In place of calculations or measurements, all entries below give a machine-learned model's estimate of what the named method would yield. Some random noise has been added.

For reference, the surrogate hybrid DFT (HSE06) complex binding energy (neutral defects, positive if bound) for the Na(Al)–C(As) pair in zinc-blende AlAs (F4̄3m, No. 216) is 0.29 eV.
In the case of carbon replacing fluorine neighboring ruthenium replacing calcium in calcium fluoride (No. 225), the pairing energy (> 0 is attractive) for neutral pair from neutral constituents from surrogate hybrid DFT (HSE06) is 8.5 eV.
This section concerns the Co–Au complex (Co_Zn–Auᵢ) in zinc-blende ZnS, whose pair binding energy for neutral pair from neutral constituents (positive if bound) in surrogate hybrid DFT (HSE06) is 2.6 eV.
Our surrogate hybrid DFT (HSE06) estimate of the binding energy (positive if they attract) (between neutral defects) for the (Cl(O)–Li(i)) defect complex in wurtzite ZnO is -0.31 eV.
Going by surrogate hybrid DFT (HSE06), the binding energy (neutral defects, energy released on pairing) for Hf<sub>Zn</sub>-S<sub>O</sub> in IGZO (P2/m, an ordered alloy) should be -1.1 eV.
The surrogate hybrid DFT (HSE06) number for the association energy for neutral defects (isolated defects minus complex) of a pair made of a Ta interstitial defect and Co on the Si site in sinoite (disilicon dinitride oxide) is 6.5 eV.
Checked the surrogate hybrid DFT (HSE06) E_bind (neutral pair from neutral constituents, positive means attraction) for Y on Si's site next to interstitial Cr in beta-Si3N4 (P63/m) and got 4.5 eV.
Based on surrogate hybrid DFT (HSE06), the complex binding energy for neutral pair from neutral constituents (energy released on pairing) for the Pt–Sc complex (Pt_Cu–Sc_i) in cuprous oxide (Cu2O) (Pn-3m) is estimated at 1.66 eV.
Surrogate hybrid DFT (HSE06) puts the pair binding energy (neutral pair from neutral constituents, energy cost of separating the pair) for a Ca–vacancy defect pair (Ca_Hf–V_Hf) in monoclinic ordered Hf0.5Zr0.5O2 (Pc, no. 7, chemically ordered alloy) at about 0.92 eV.
Note on a complex of a Br-on-O substitution and a W-on-Be substitution in wurtzite beryllium monoxide (P6_3mc): association energy for neutral defects (positive means attraction) with surrogate hybrid DFT (HSE06) is about 0.4 eV.
In surrogate hybrid DFT (HSE06), the binding energy E$_b$ for neutral defects (energy cost of separating the pair) associated with nickel at an interstitial site neighboring titanium-site palladium in anatase (titanium(IV) oxide) is 3.8 eV.
For the Br(F)-Va(Ca) complex in cubic CaF2 (calcium difluoride) (No. 225), the surrogate hybrid DFT (HSE06) pairing energy (positive = bound) for neutral pair from neutral constituents is 2.82 eV.
We report the surrogate hybrid DFT (HSE06) pair binding energy (energy cost of separating the pair) for neutral defects for Pd on B's site next to interstitial Fe in h-BN (P63/mmc) as 2.65 eV.
The neutral binding energy (referenced to the two isolated neutral defects, positive if pairing is favoured) obtained with surrogate hybrid DFT (HSE06) for a defect pair in 1L-MoTe2 with an extra Zn atom on the monolayer next to S occupying one Mo site is about 2.16 eV.
Method: surrogate hybrid DFT (HSE06); property: complex binding energy (sum of the two neutral formation energies minus that of the neutral pair); structure: a single Zn atom replacing Mo with a single Hf adatom as its nearest neighbour in 1L-MoSe2; value: 4.1 eV.
The surrogate hybrid DFT (HSE06) value of the binding energy (> 0 is attractive) for neutral defects for interstitial Cr next to interstitial Mo in zinc-blende GaAs (F-43m) is 1.7 eV.
